Calculated results with some random noise added

* monoclinic HfO2, Ca in place of one Hf atom next to Zr replacing a Hf atom: approximate HSE06 (remark: the host may rearrange around Ca_Hf–Zr_Hf(0); the host may rearrange around Ca_Hf(0)) binding energy (positive if they attract) (Ca_Hf(0) + Zr_Hf(0) → Ca_Hf–Zr_Hf(0)) 0.48 eV